Wherever a method is named below, the value is a machine-learned estimate of what it would give, not a calculation or measurement. Some random noise has been added.

The E_bind (positive = bound) for neutral pair from neutral constituents obtained with ML-HSE for Cd on Ge's site next to Nb on Si's site in zinc-blende SiGe (F-43m, an ordered alloy) is about 1.41 eV.
Modelling the Ir(111)/spinel-type ZnAl2O4(001) boundary decorated with sulfur impurities at 9.2e14 cm⁻² (remark: not checked against measurements) with ML-r²SCAN, one finds that the impurity-modified work of separation is about 0.1 J/m2.
For hydrogen at an interstitial site at the interface of Ge(110) with an overlayer of Gd3Si5 (AlB2 type with ordered vacancies) (remark: an idealized interface), the segregation energy per dopant atom at the ML-r²SCAN level of theory is about -2.1 eV.
For one tin atom in place of a host Si atom at the buried interface of a-Si0.6Ca0.4O1.16N0.29-covered SiGe(001) (remark: an idealized interface; a learned potential made the glass), the interfacial segregation energy expected from ML-r²SCAN is -0.2 eV.
Q: What is the ML-r²SCAN segregation energy for the ZrSi/Ge(110) interface with phosphorus substituting for Ge (remark: an idealized interface)? A: -1.6 eV.
Q: What is the ML-HSE binding energy (positive if they attract) (between neutral defects) for Bi on W's site next to interstitial Cu in 2H-WSe2 (P63/mmc)? A: 1.4 eV.
Density functional theory with ML-HSE puts the Eb (isolated defects minus complex) for neutral defects for the B_{i}–P_{O} complex in HfO2 (No. 29) at about 3.8 eV.
The energy of segregation (dopant at the optimal interface site minus dopant in the semiconductor) that ML-r²SCAN assigns to sulfur occupying one Si site in the interfacial region of a-Ga2O3/Si3Ge(001) (remark: an idealized interface; a learned potential made the glass) is -2.3 eV.
At the ML-r²SCAN level, the interface segregation energy for interstitial fluorine at the SiGe3(001) face beneath a layer of a-ZrO1.71N0.19 (remark: an idealized interface; a learned potential made the glass) is about -2.0 eV.
With ML-HSE, the E_bind for neutral defects (isolated defects minus complex) for the vacancy–palladium complex (V_O–Pd_i) in rutile titanium dioxide is 1.8 eV.
Within ML-r²SCAN, the work of adhesion (energy per area to part the interface into relaxed surfaces, leaving the impurity where the energy is lower) for a layer of Au(111) on a substrate of rock salt-type VC(001) with an amount of sulfur equivalent to 2/3 ML sandwiched between them (remark: not checked against measurements) comes to 0.2 J/m2.
